ML-r2SCAN+rVV10 gives Rb4Sn2AuI3Br4 in P2/m an electron effective mass of 0.42 electron masses.
an ML model of a learned potential gives a-(SiO2)0.578(MgO)0.311(Y2O3)0.111 a density of 3.14 g/cm³.